Estimates from a network trained on simulations (not simulated directly).

Calculations on iron hopping between interstitial positions in orthorhombic FeGeTiSe4 (space group Imma) (path: the easiest) with ML-r2SCAN on a learned potential's paths yield a migration barrier of 0.6 eV.
With ML-r2SCAN on a learned potential's paths, we obtain for oxygen hopping between interstitial positions in orthorhombic Sr3Pt2O7 (space group Cmcm) (path: the easiest) a migration barrier of 1.3 eV.
Calculations on oxygen vacancy (V_O) diffusion in cubic YBiO3 (space group Pm-3m) (path: the easiest) with ML-r2SCAN on a learned potential's paths yield a migration barrier of 0.6 eV.
With ML-r2SCAN on a learned potential's paths, we obtain for selenium vacancy (V_Se) diffusion in cubic Ac2Te2Se7 (space group Fd-3m) (ion charge: -2, path: the easiest) a migration barrier of 0.7 eV.
With ML-HSE06 on a learned potential's paths, we obtain for oxygen hopping between interstitial positions in alpha-praseodymium metaborate (path: the easiest) a migration barrier of 1.0 eV.
Calculations on lanthanum vacancy (V_La) diffusion in monoclinic Cs8La3Ce4PrSe16 (space group C2/c) (ion charge: 2, path: the easiest) with ML-HSE06 on a learned potential's paths yield a migration barrier of 2.3 eV.
With ML-r2SCAN on a learned potential's paths, we obtain for zinc vacancy (V_Zn) diffusion in hexagonal Zn3BN3 (space group P63/mmc) (ion charge: 2, path: the easiest) a migration barrier of 0.8 eV.
Calculations on Ba migration by the vacancy mechanism in Ba2InAlO5 (space group P63/mmc) (charge: 2, path: the easiest) with ML-HSE06 on a learned potential's paths yield a migration barrier of 1.6 eV.
Calculations on bismuth vacancy (V_Bi) diffusion in orthorhombic Bi3TaO7 (space group Cmcm) (ion charge: 3, path: the easiest) with ML-r2SCAN on a learned potential's paths yield a migration barrier of 2.0 eV.
Calculations on nickel hopping between interstitial positions in orthorhombic NiTi2O5 (space group Cmcm) (ion charge: 2, path: the easiest) with ML-HSE06 on a learned potential's paths yield a migration barrier of 1.4 eV.
With ML-HSE06 on a learned potential's paths, we obtain for oxygen vacancy (V_O) diffusion in cubic Pr2O3 (praseodymium(III) oxide) (space group Ia-3) (ion charge: -2, path: the easiest) a migration barrier of 0.8 eV.
With ML-r2SCAN on a learned potential's paths, we obtain for manganese hopping between interstitial positions in tetragonal Ti3Mn10Cr3CoIr3 (space group P4/nmm) (path: the easiest) a migration barrier of 0.6 eV.
With ML-r2SCAN on a learned potential's paths, we obtain for calcium vacancy (V_Ca) diffusion in grossite (calcium dialuminate) (ion charge: 2, path: the easiest) a migration barrier of 3.1 eV.
Calculations on strontium vacancy (V_Sr) diffusion in monoclinic SrTi2O5 (space group C2) (ion charge: 2, path: the easiest) with ML-HSE06 on a learned potential's paths yield a migration barrier of 2.6 eV.
With ML-HSE06 on a learned potential's paths, we obtain for manganese vacancy (Vac_Mn) diffusion in monoclinic Mn2V2O7 (manganese pyrovanadate) (space group C2/m) (ion charge: 2, path: the easiest) a migration barrier of 0.9 eV.
Calculations on indium vacancy (V_In) diffusion in trigonal InGaMo2O8 (space group P-3m1) (ion charge: 1, path: the easiest) with ML-r2SCAN on a learned potential's paths yield a migration barrier of 1.0 eV.